Surrogate-model predictions for known or invented materials:

ML-DFT-r2SCAN predicts that IrMo2Ti8 (#12) has an energy of formation of -0.26 eV/atom.